A fitted model's guesses (not calculations).

BaRhGe₂ (P3̄m1, #164), (101̄3) slab
functional: an ML model of the study of adsorption in HSE06 (starting from r²SCAN's structures)
Ead of H using HSE06: -0.26 eV

SrIn2SnN4 (Pmn21), (110) surface
functional: an ML model of the study of adsorption in HSE06+D4 (starting from r²SCAN's structures)
HSE06-D4 adsorption energy of CO: -1.33 eV

CaSc₂Zn₄PtAu₂ (I4/mmm, #139), (1 1 0) slab
functional: ML-RPBE
ΔE_O (RPBE): -1.75 eV

PtGeSb (P4/nmm), (001) surface
functional: ML-DFT (r2SCAN)
DFT-r2SCAN adsorption energy of atomic nitrogen: 1.57 eV

Nb₂Ga₂SnSi (Amm2, #38), (1 0 1) slab
functional: ML-DFT (r2SCAN)
DFT-r2SCAN adsorption energy of atomic fluorine: -1.44 eV

Y₃ZrZn₂ (P4/mmm, #123), (1 0 0) slab
functional: ML-RPBE
ΔE_C (RPBE): 0.95 eV

LaYIn₄ (Amm2, #38), (1 1 1) slab
functional: an ML model of the study of adsorption in HSE06 (starting from r²SCAN's structures)
Ead of H using HSE06: -0.44 eV

copper zinc tin sulfide (Cu₂ZnSnS₄) (P2₁, #4), (0 1 0) slab
functional: ML-RPBE
*CH₃ adsorption energy ΔE from RPBE: 1.07 eV

TiHf₂O₆ (P4₂/mnm, #136), (1 1 0) slab
functional: ML-RPBE
ΔE_O (RPBE): 2.80 eV

HfTa₃NbAlC₅ (Pn3̄, #201), (1 1 0) slab
functional: ML-RPBE
ΔE_H (RPBE): -0.55 eV

AgNbO₄ (P1̄, #2), (1 1 1̄) slab
functional: an ML model of the study of adsorption in HSE06+D4 (starting from r²SCAN's structures)
HSE06-D4 adsorption energy of H₂O: -1.03 eV

Pr₂CuPd₂Rh (P1, #1), (1 1̄ 0) slab
functional: ML-RPBE
*CO adsorption energy ΔE from RPBE: -1.82 eV

Ba₂NdSbO₆ (P2₁/c, #14), (1 0 2̄) slab
functional: ML-RPBE
ΔE_H (RPBE): -0.10 eV

Rh₄IrZn₅ (P4/mmm, #123), (1 0 1) slab
functional: ML-RPBE
ΔE_H (RPBE): -0.50 eV

ZrNb₃N₄ (R3̄m, #166), (011̄8) slab
functional: ML-RPBE
ΔE_C (RPBE): 2.78 eV

dysprosium aluminate perovskite, (0 0 1) slab
functional: ML-RPBE
ΔE_H (RPBE): 0.88 eV

In₂Co (I4/mmm, #139), (1 0 3) slab
functional: ML-DFT (r2SCAN)
DFT-r2SCAN adsorption energy of atomic nitrogen: 0.36 eV

YSc6Ga4Ni3 (Amm2), (001) surface
functional: ML-DFT (r2SCAN)
DFT-r2SCAN adsorption energy of atomic hydrogen: -0.90 eV

CeCu4P3 (P4/mmm), (001) surface
functional: an ML model of the study of adsorption in HSE06+D4 (starting from r²SCAN's structures)
S* adsorption energy ΔE_ads (hybrid DFT, HSE06+D4): -1.82 eV

CsFeMoO₅ (Pnma, #62), (1 0 2) slab
functional: an ML model of the study of adsorption in HSE06 (starting from r²SCAN's structures)
ΔE_ads(H₂O) at the HSE06 level: -0.62 eV

Nb3V3Ir2 (R32), (10-11) surface
functional: ML-RPBE
*CH₃ adsorption energy ΔE from RPBE: 0.00 eV

TaCrNi₂ (Pmmn, #59), (0 0 1) slab
functional: ML-RPBE
ΔE_N (RPBE): -1.21 eV

Sc₃SbS₃ (I4₁32, #214), (1 0 0) slab
functional: ML-DFT (r2SCAN)
ΔE_ads(N₂) at the r²SCAN level: 0.14 eV

SrRh₄P₃ (P4/mmm, #123), (0 0 1) slab
functional: ML-DFT (r2SCAN)
ΔE_ads(NH₃) at the r²SCAN level: -0.78 eV